Rough figures, taken from calculations and perturbed at random

[approximate HSE06] monoclinic HfO2, 1NN complex of a vacancy on the Hf sublattice with the Ti-on-Hf substitution (remark: the host may rearrange around Ti_Hf–v_Hf(0); the host may rearrange around Ti_Hf–v_Hf(-1); Ti_Hf–v_Hf can rearrange into a lower defect): 0/-1 thermodynamic level (from VBM) = 2.26 eV
[approximate HSE06] 4H-SiC (P63mc), Sc on Si's site next to Sc on Si's site: charge transition level (-1/-2) below the conduction band minimum = 1.82 eV
[approximate HSE06] wurtzite AlN, Mg on Al's site next to S on N's site: binding energy (positive if they attract) (Fermi level at the valence band's top) = 0.47 eV